A zinc substitutional on gallium (ZnGa) in CaLaGa3S7 [#4] (in the growth environment that most promotes this defect) was studied in ML-r²SCAN with HSE06 band edges (remark: further charges may be stable), where its defect formation energy E^f for a mid-gap Fermi level equals 0.34 eV.
A nitrogen-on-carbon antisite defect (NC) in C8H13NO3 [#2] (in the growth environment that most promotes this defect) was studied in ML-r²SCAN+rVV10 with HSE06 band edges (remark: further charges may be stable), where its defect formation energy E^f for a mid-gap Fermi level equals 1.42 eV.